Formula & Space group & Functional & E$_{form}$ [eV/atom] \\
\hline
La$_{2}$Sb$_{3}$YGe$_{4}$ & P-4m2 & ML-r2SCAN & -0.7 \\
Au6CdIn & Amm2 & ML-r2SCAN & -0.1 \\
Ag2MgSiTe4 & Pc & ML-HSE06 & -0.4 \\
YMgC$_{2}$ & R-3m & ML-r2SCAN & -0.2 \\